Rough figures, taken from calculations and perturbed at random

According to approximate HSE06, a complex of W at a Hf site and a vacancy on the O site in monoclinic HfO2 has a +1/0 level relative to the VBM of 3.11 eV.